# Learned estimates of DFT results for possibly hypothetical materials (not simulated directly)

Formula, Space group, Case, Functional, Formation enthalpy [eV]
MnFe₃, "P6₃/mmc, no. 194", "neutral Fe vacancy defect, Fe-rich limit", ML-r2SCAN meta-GGA, 1.57
MoCr₇, "R3̄m, no. 166", "neutral Cr vacancy defect, Cr-rich limit", ML-DFT-LDA, 2.87
Ba₂MgWO₆, "Fm3̄m, no. 225", "neutral O vacancy defect, O-rich limit", ML-r2SCAN meta-GGA, 6.31
Ba₂Ge, "Pnma, no. 62", "neutral Ba vacancy defect, Ba-rich limit", ML-r2SCAN meta-GGA, 1.94
ordered SrMg₀.₅Zn₀.₅, "P4/mmm, no. 123", "neutral Sr vacancy defect, Sr-rich limit", ML-r2SCAN meta-GGA, 1.66
Sr₂MnInS₅, "P2₁, no. 4", "neutral S vacancy defect, S-rich limit", ML-r2SCAN+rVV10, 1.17
BaLu₂Te₆S₄, "P3̄m1, no. 164", "neutral Lu vacancy defect, Lu-rich limit", ML-r2SCAN+rVV10, 7.04
Re₂MnPt, "Fm3̄m, no. 225", "neutral Mn vacancy defect, Mn-rich limit", ML-r2SCAN meta-GGA, 2.20
NaLi₆Ni₂N₃, "P3̄m1, no. 164", "neutral N vacancy defect, N-rich limit", ML-r2SCAN meta-GGA, 2.92
Ca₆Ti₃Ta₅N₁₄, "R3̄m, no. 166", "neutral N vacancy defect, N-rich limit", ML-r2SCAN meta-GGA, 3.10
Cs₂Se, "P4₂/mnm, no. 136", "neutral Se vacancy defect, Se-rich limit", ML-r2SCAN meta-GGA, 4.04
Sr2NiLuPO3, P4/nmm, "neutral O vacancy, O-rich", ML-DFT (PBEsol), 5.88
Hf5N4, R-3m, "neutral N vacancy, N-rich", ML-r2SCAN meta-GGA, 3.44
Hg₃Zn₃Se₄S₂, "I4̄2d, no. 122", "neutral S vacancy defect, S-rich limit", ML-r2SCAN+rVV10, 1.88
Fr₂WO₄, "Pnma, no. 62", "neutral O vacancy defect, O-rich limit", ML-r2SCAN meta-GGA, 5.09
SrPdAg, "P6̄2m, no. 189", "neutral Sr vacancy defect, Sr-rich limit", ML-r2SCAN meta-GGA, 2.65
Ca₂Fe₂O₂Se₃, "P312, no. 149", "neutral Se vacancy defect, Se-rich limit", ML-r2SCAN meta-GGA, 2.20
GaNbO₄, "C2/m, no. 12", "neutral O vacancy defect, O-rich limit", ML-r2SCAN+rVV10, 5.27
HfTa2C3, P-3m1, "neutral C vacancy, C-rich", ML-r2SCAN meta-GGA, 0.62
Ag₃Co₂O₈, "C2, no. 5", "neutral Ag vacancy defect, Ag-rich limit", ML-r2SCAN+U, 2.65
Sr₂SnO₄, "P6̄2m, no. 189", "neutral O vacancy defect, O-rich limit", ML-r2SCAN meta-GGA, 4.60
Th20Zn3CdSe16, P-3, "neutral Se vacancy, Se-rich", ML-r2SCAN meta-GGA, 4.33
TlSc₂IO₈, "Cmmm, no. 65", "neutral O vacancy defect, O-rich limit", ML-r2SCAN meta-GGA, 1.72
Li2MnHfO4, I-4m2, "neutral O vacancy, O-rich", ML-r2SCAN+rVV10, 6.35